Machine-learning estimates, not calculations

At the ML-estimated r²SCAN+rVV10 level, Ce(001)/C-terminated Ti3AlC(111) (remark: this method has passed no lab check, and failed one on pairs that react) shows an ideal work of separation (W_sep) of 3.44 J m⁻².

According to ML-estimated r²SCAN+rVV10, Imm2 Cu2GeTe3(010) on Fm-3m HfO2(110) (remark: this method failed a lab check: work of separation) has a separation work of 0.47 J m⁻².

According to ML-estimated r²SCAN+rVV10, cubic BaTe(100) on SiO2(001) (I-42d) has a separation work of 1.64 J m⁻².

At the ML-estimated r²SCAN+rVV10 level, F-43m AlSb(100) on P-4m2 InGaSb2(001) [zincblende (100)] shows a separation work of 2.04 J m⁻².

At the ML-estimated r²SCAN+rVV10 level, R32 Ni3Se2(10-11) on Fm-3m PbSe(110) (remark: this method failed a lab check: work of separation) shows a separation work of 0.9 J m⁻².

According to ML-estimated r²SCAN+rVV10, tetragonal CuInTe2(110) on hexagonal SrCuAs(10-10) has a separation work of 0.76 J m⁻².

According to ML-estimated r²SCAN+rVV10, InSe(0001) (P63/mmc) on trigonal CaMg2Sb2(0001) has a separation work of 0.32 J m⁻².

According to ML-estimated r²SCAN+rVV10, rhombohedral Pt3Te4(0001) on tetragonal Sr4P2O(110) (remark: this method failed a lab check: work of separation) has a separation work of 0.6 J m⁻².

According to ML-estimated r²SCAN+rVV10, cubic Mg2Sn(110) on tetragonal CaMoO4(112) has a separation work of 0.8 J m⁻².

At the ML-estimated r²SCAN+rVV10 level, cubic Ir(110) on cubic BaO(100) (remark: this method failed a lab check: work of separation) shows a separation work of 1.86 J m⁻².

At the ML-estimated r²SCAN+rVV10 level, orthorhombic WTe2(001) on monoclinic MgV2O6(001) (remark: this method failed a lab check: work of separation) shows a separation work of 0.26 J m⁻².

According to ML-estimated r²SCAN+rVV10, hexagonal Pm(0001) on rhombohedral Bi3Se4(0001) has a separation work of 2.53 J m⁻².